Estimated by a model fitted to DFT

- θ-Al2O3, Mg_Al substitution next to an extra, interstitial Cu atom: estimated HSE06 (remark: shallow levels aren't counted) +1/0 ionization level above the VBM 2.75 eV
- fluorite CaF2, complex of C substituting for Ca and the H interstitial at nearest-neighbour separation: ML-HSE06 (remark: shallow levels aren't counted) transition level above valence band (-4/-5) 8.85 eV
- alpha-quartz SiO2, P on the Si site next to Sr on the Si site: ML-HSE06 (remark: shallow levels aren't counted) location of ε(-1/-3) above the valence band edge 7.35 eV
- 4H-SiC, H_i interstitial beside Al in place of one C atom: ML-predicted HSE06 (remark: shallow levels aren't counted) location of ε(+1/0) above the valence band edge 0.75 eV
- rutile TiO2, Ba_Ti-Cu_Ti complex: ML-predicted HSE06 (remark: shallow levels aren't counted) (0/-1) level measured from the valence band maximum 0.49 eV
- antiferrodistortive SrTiO3, complex of iron in place of one titanium atom and a Ta_Sr substitution: ML-HSE06 (remark: shallow levels aren't counted) transition level above valence band (+5/+4) 0.22 eV
- monoclinic ZrO2 in P21/c, Hf on Zr's site next to interstitial K: estimated HSE06 (remark: shallow levels aren't counted) transition level above valence band (+1/-1) 5.09 eV
- o-HfO2 in Pca21, Ni_i interstitial beside F on the O site: ML-predicted HSE06 (remark: shallow levels aren't counted) ε(0/-1) − E_V 5.07 eV
- SiGe, ordered as zinc blende (the real alloy is random), substitutional Ag on the Si sublattice next to Zn at a Ge site: ML-predicted HSE06 (remark: shallow levels aren't counted) transition level above valence band (0/-1) 0.17 eV
- cubic In2O3, nearest-neighbor pair of interstitial H and interstitial C: surrogate HSE06 (remark: shallow levels aren't counted) location of ε(+3/+1) above the valence band edge 1.82 eV
- w-AlN, As substituting for N directly beside the Si_N substitutional defect: estimated HSE06 (remark: shallow levels aren't counted) ε(+5/+3) referenced to the valence band edge 0.01 eV
- h-BN in P63/mmc, N_B substitutional defect paired with substitutional Sr on the B site at nearest-neighbour distance: surrogate HSE06 (remark: shallow levels aren't counted) thermodynamic +2/+1 level above the valence band 0.46 eV
- rutile SnO2, nearest-neighbour configuration of an interstitial Li atom and a single Mn interstitial: estimated HSE06 (remark: shallow levels aren't counted) +5/+4 ionization level above the VBM 0.37 eV
- diamond, Zr_C-Li_i complex: estimated HSE06 (remark: shallow levels aren't counted) 0/-1 charge-state transition energy above the VBM 4.37 eV
- β-Si3N4, Ag on Si's site next to Hf on Si's site: ML-predicted HSE06 (remark: shallow levels aren't counted) ε(+1/0) referenced to the valence band edge 0.13 eV
- silicon, single Na interstitial immediately neighbouring interstitial Na: estimated HSE06 (remark: shallow levels aren't counted) transition level above valence band (+2/0) 0.98 eV